Surrogate-model predictions

ML-predicted hybrid DFT (HSE06) run on alpha-germanium, complex formed by substitutional As and substitutional Zn (AsGe–ZnGe) finished: E_bind (positive = bound) for As(Ge)⁺ + Zn(Ge)²⁻ → (As(Ge)–Zn(Ge))⁻ = 0.87 eV
surrogate hybrid DFT (HSE06) run on tungstenite (tungsten(IV) sulfide) in P6_3/mmc, complex formed by Ga replacing W and O replacing S (GaW–OS) finished: E_bind (positive = bound) for E_F at the CBM = 0.18 eV
ML-predicted hybrid DFT (HSE06) run on C-type yttrium(III) oxide, complex formed by C replacing O and Ga replacing Y (CO–GaY) finished: E_bind (positive = bound) for E_F at the CBM = 0 eV
ML-predicted hybrid DFT (HSE06) run on 4H-carborundum, complex formed by Ge replacing C and Mg replacing Si (GeC–MgSi) finished: E_bind (positive = bound) for Ge(C)⁰ + Mg(Si)⁻ → (Ge(C)–Mg(Si))⁻ = 0.71 eV
surrogate hybrid DFT (HSE06) run on c-elemental silicon, complex formed by substitutional Al and substitutional Be (AlSi–BeSi) finished: E_bind (positive = bound) for Al(Si)⁻ + Be(Si)²⁻ → (Al(Si)–Be(Si))³⁻ = -1.14 eV
surrogate hybrid DFT (HSE06) run on CuAu-I ordered InGaAs2 in P-4m2, Be on In's site next to Sn on Ga's site, an ordered alloy finished: E_bind (positive = bound) for E_F at the VBM = 0.32 eV
ML-estimated hybrid DFT (HSE06) run on InGaZnO4 in P2/m, Zr on Ga's site next to a vacancy of In, an ordered alloy finished: E_bind (positive = bound) for Zr(Ga)⁺ + Vac(In)²⁻ → (Zr(Ga)–Vac(In))⁻ = 0.92 eV
surrogate hybrid DFT (HSE06) run on wurtzite aluminium nitride in P6_3mc, complex formed by Ca replacing Al and Fe replacing Al (CaAl–FeAl) finished: E_bind (positive = bound) for Ca(Al)⁻ + Fe(Al)⁰ → (Ca(Al)–Fe(Al))⁻ = 0.16 eV
ML-estimated hybrid DFT (HSE06) run on HfO2 in Pca21, Y on Hf's site next to interstitial Co finished: E_bind (positive = bound) for Y(Hf)⁻ + Co(i)⁰ → (Y(Hf)–Co(i))⁻ = 0.23 eV
ML-estimated hybrid DFT (HSE06) run on wurtzite GaN in P63mc, C on N's site next to Hf on Ga's site finished: E_bind (positive = bound) for E_F at the VBM = -0.29 eV
ML-estimated hybrid DFT (HSE06) run on theta-aluminium oxide, complex formed by As replacing O and C replacing O (AsO–CO) finished: E_bind (positive = bound) for neutral pair from neutral constituents = 2.12 eV
ML-hybrid DFT (HSE06) run on β-gallia, complex formed by In replacing Ga and Sb replacing Ga (InGa–SbGa) finished: E_bind (positive = bound) for neutral pair from neutral constituents = 0.03 eV